Surrogate-model predictions

ML-HSE06 gives W migration by the interstitial mechanism in ZrO2 (space group P42/nmc) (tetragonal, charge +2) a migration barrier of 2.15 eV.

ML-HSE06 gives the C<sub>O</sub>–O<sub>Al</sub> center in sapphire (aluminum(III) oxide) (remark: shallow levels aren't counted) an ε(+4/+5) − E<sub>v</sub> of 1.1 eV.

ML-HSE06 gives the S<sub>As</sub>–Mn<sub>i</sub> center in zinc-blende gallium monoarsenide a pairing energy ((S<sub>As</sub>-Mn<sub>i</sub>)<sup>•</sup> from S<sub>As</sub><sup>•</sup> + Mn<sub>i</sub><sup>×</sup>, > 0 is attractive) of 0.13 eV.

surrogate HSE06 predicts that the O<sub>N</sub>–W<sub>Si</sub> center in sinoite (disilicon dinitride oxide) has a pairing energy ((O<sub>N</sub>-W<sub>Si</sub>)<sup>•</sup> from O<sub>N</sub><sup>•</sup> + W<sub>Si</sub><sup>×</sup>, > 0 is attractive) of 1 eV.

ML-predicted r²SCAN predicts that migration of the He interstitial in wurtzite zinc monoxide (+2 charge state) has a migration barrier of 1.1 eV.

surrogate HSE06 gives the Mg<sub>Hf</sub>–Sn<sub>Hf</sub> center in ferroelectric orthorhombic hafnium(IV) oxide a pairing energy ((Mg<sub>Hf</sub>-Sn<sub>Hf</sub>)<sup>•</sup> from Mg<sub>Hf</sub><sup>•</sup> + Sn<sub>Hf</sub><sup>×</sup>, > 0 is attractive) of 0.43 eV.

estimated HSE06 predicts that the V<sub>O</sub>–Li<sub>i</sub> center in α-quartz silicon(IV) oxide (space group P3<sub>2</sub>21) (remark: shallow levels aren't counted) has an ε(0/+1) − E<sub>v</sub> of 5.91 eV.

estimated HSE06 predicts that the Al<sub>Si</sub>–O<sub>N</sub> center in β-trisilicon tetranitride (space group P6<sub>3</sub>/m) has a pairing energy ((Al<sub>Si</sub>-O<sub>N</sub>)<sup>×</sup> from Al<sub>Si</sub>′ + O<sub>N</sub><sup>•</sup>, > 0 is attractive) of 1.3 eV.

estimated HSE06 gives the Ge<sub>Zr</sub>–Re<sub>Zr</sub> center in ordered Hf<sub>0.5</sub>Zr<sub>0.5</sub>O<sub>2</sub> (space group Pc) (an ordered alloy) a pairing energy ((Ge<sub>Zr</sub>-Re<sub>Zr</sub>)′′′′′ from Ge<sub>Zr</sub>′′ + Re<sub>Zr</sub>′′′, > 0 is attractive) of -0.51 eV.

ML-HSE06 gives the Ge<sub>C</sub>–F<sub>i</sub> center in carbon (space group Fd-3m) a pairing energy (Fermi energy at the conduction band edge, > 0 is attractive) of -0.27 eV.

surrogate HSE06 predicts that the Li<sub>Mo</sub>–Li<sub>i</sub> center in 2H-moly disulfide has a pairing energy ((Li<sub>Mo</sub>-Li<sub>i</sub>)′ from Li<sub>Mo</sub>′′ + Li<sub>i</sub><sup>•</sup>, > 0 is attractive) of 1.29 eV.

estimated HSE06 gives the Sr<sub>Ga</sub>–Sr<sub>Ga</sub> center in 3C-gallium monophosphide (remark: shallow levels aren't counted) an ε(-2/-1) − E<sub>v</sub> of 0.72 eV.

ML-HSE06 gives the Sn<sub>Ga</sub>–Ta<sub>Ga</sub> center in wurtzite gallium mononitride (space group P6<sub>3</sub>mc) (remark: shallow levels aren't counted) an ε(+1/+2) − E<sub>v</sub> of 2.46 eV.

ML-estimated HSE06 gives the Y<sub>Al</sub>–Zn<sub>Al</sub> center in wurtzite aluminium nitride (remark: shallow levels aren't counted) an ε(0/+1) − E<sub>v</sub> of 0.19 eV.

surrogate HSE06 predicts that the Sb<sub>Si</sub>–Co<sub>i</sub> center in diamond cubic elemental silicon has a pairing energy ((Sb<sub>Si</sub>-Co<sub>i</sub>)<sup>•</sup> from Sb<sub>Si</sub><sup>•</sup> + Co<sub>i</sub><sup>×</sup>, > 0 is attractive) of -0.11 eV.

ML-predicted HSE06 predicts that the Ga<sub>Sn</sub>–Sr<sub>Sn</sub> center in rutile tin(IV) oxide (space group P4<sub>2</sub>/mnm) has a pairing energy ((Ga<sub>Sn</sub>-Sr<sub>Sn</sub>)<sup>×</sup> from Ga<sub>Sn</sub><sup>×</sup> + Sr<sub>Sn</sub><sup>×</sup>, > 0 is attractive) of 1.24 eV.